monoclinic AsGa2Sb (space group #5), O_{Sb}, optimal growth conditions for forming the defect; ML-r²SCAN+rVV10 with HSE06 band edges (remark: further charges may be stable); formation energy with Fermi level at valence band top (charge +1) 2.15 eV